Rough figures, taken from calculations and perturbed at random.

As for interstitial hydrogen ($\mathrm{H_{i}}$) diffusion in monoclinic hafnium(IV) oxide (singly negative) (remark: The r2SCAN search in the smaller supercell gave a path whose top lies 0.5 eV above this path's highest saddle in that same cell), the upper bound on the migration barrier (in all three dimensions) with approximate DFT-r2SCAN comes out at 2.76 eV.
For reference, the approximate DFT-r2SCAN upper bound on the migration barrier (within the (2 0 -1) plane) for vanadium migration by the interstitial mechanism in Al2O3 (C2/m, θ-phase, charge +2, unpaired electrons: 3) (remark: r2SCAN's barrier changed by +0.36 eV from the smaller supercell to the larger, so it may not be converged in the cell's size; By the program's test, r2SCAN's top is a crossing of two electronic states, and not a smooth saddle) is about 1.05 eV.
For S migration by the interstitial mechanism in GaN (P63mc, wurtzite, charge 0), the upper bound on the migration barrier (in all three dimensions) at the approximate DFT-r2SCAN level of theory is about 1.13 eV.
Here the upper bound on the migration barrier (in all three dimensions) for interstitial silicon ($\mathrm{Si_{i}}$) diffusion in θ-aluminum(III) oxide (net charge +4) (remark: In r2SCAN a form with the displaced host atom further from the guest, or the host further rearranged, lies up to 0.2 eV below the lowest compact form) is given by approximate DFT-r2SCAN as about 2.3 eV.
The upper bound on the migration barrier (within the (0 0 1) plane) for $\mathrm{V_{Ga}}$-mediated $\mathrm{Ti_{Ga}}$ diffusion in β-gallium sesquioxide (doubly negative), according to approximate DFT-r2SCAN, is about 3.1 eV.
[approximate DFT-r2SCAN] The upper bound on the migration barrier (in all three dimensions) for interstitial carbon ($\mathrm{C_{i}}$) diffusion in monoclinic hafnium(IV) oxide (doubly negative) is 2.4 eV.
For a system consisting of Mo migration by the interstitial mechanism in SnO2 (P42/mnm, rutile, charge +3, unpaired electrons: 3) (remark: At the lowest form or the saddle a carrier is only weakly bound, and spreads over much of the supercell; If the spin changes on the way, to 1 unpaired electrons, the barrier in r2SCAN could be as low as 1.38 eV; If the spin changes on the way, to 1 unpaired electrons, the barrier in HSE06 could be as low as 1.51 eV), the approximate DFT-r2SCAN upper bound on the migration barrier (in all three dimensions) is about 1.57 eV.
Question: For interstitial nickel ($\mathrm{Ni_{i}}$) diffusion in monoclinic zirconium(IV) oxide (net charge 0), what is the upper bound on the migration barrier (in all three dimensions) in approximate DFT-r2SCAN? Answer: about 2.77 eV.
The approximate DFT-r2SCAN data give the upper bound on the migration barrier (in all three dimensions) for interstitial tungsten ($\mathrm{W_{i}}$) diffusion in rutile titanium(IV) oxide (net charge +6) as about 1.82 eV.
Checked the approximate DFT-r2SCAN upper bound on the migration barrier (in all three dimensions) for interstitial boron ($\mathrm{B_{i}}$) diffusion in monoclinic hafnium(IV) oxide (triply positive) and got 2.89 eV.
The entry for interstitial cobalt ($\mathrm{Co_{i}}$) diffusion in corundum aluminum(III) oxide (triply positive) (remark: At the highest saddle the closed shell isn't the lowest electronic state; If the spin changes on the way, to 4 unpaired electrons, the barrier in r2SCAN in the smaller cell could be as low as 4.15 eV; If the spin changes on the way, to 2 unpaired electrons, the barrier in r2SCAN could be as low as 3.87 eV; If the spin changes on the way, to 2 unpaired electrons, the barrier in HSE06 could be as low as 3.60 eV) records the approximate DFT-r2SCAN upper bound on the migration barrier (in all three dimensions) as about 5.53 eV.
At the approximate DFT-r2SCAN level, the upper bound on the migration barrier (in all three dimensions) for interstitial iron ($\mathrm{Fe_{i}}$) diffusion in wurtzite beryllium monoxide (net charge 0, unpaired electrons: 2) is about 1.24 eV.
For the upper bound on the migration barrier (in all three dimensions) for interstitial copper ($\mathrm{Cu_{i}}$) diffusion in θ-aluminum(III) oxide (singly positive), the approximate DFT-r2SCAN value is about 2.0 eV.
If you need the upper bound on the migration barrier (in all three dimensions) for interstitial calcium ($\mathrm{Ca_{i}}$) diffusion in α-quartz silicon(IV) oxide (doubly positive), approximate DFT-r2SCAN gives 0.49 eV.
The predicted upper bound on the migration barrier (in all three dimensions) for interstitial helium ($\mathrm{He_{i}}$) diffusion in 4H-carborundum (net charge 0), using approximate DFT-r2SCAN, is 1.8 eV.
